Estimated by a model fitted to DFT

crystal & functional & work of separation [J/m²] \\
\hline
ZrSiO$_{4}$(110) (I4$_{1}$/amd) covered by WS$_{2}$(0001) (P6$_{3}$/mmc) & ML-estimated r²SCAN+rVV10 & 0.26 \\
Pm-3m Ti3InN(100) on Pm-3m HfRu(100) & ML-estimated r²SCAN+rVV10 & 4.4 \\